Estimated by a model fitted to DFT

We ran ML-estimated r2SCAN+rVV10 on cubic HfIr3 (111) on a cubic Pt (110) substrate and found that its work of separation is 4.6 J/m².
When I4/mcm Ir3Si(101) on P42/mnm MoO2(100) is calculated with ML-estimated r2SCAN+rVV10, the work of separation is 2.3 J/m².